Output of a DFT surrogate for known or invented materials (not calculations)

Ru₂PTe [R3m] by ML-r2SCAN+rVV10 -> R at λ = 633 nm 48.5 %
Na2La3Nd3Sn2S14 [Cm] by ML-DFT-r2SCAN -> conduction-band polaron mass 1.29 mₑ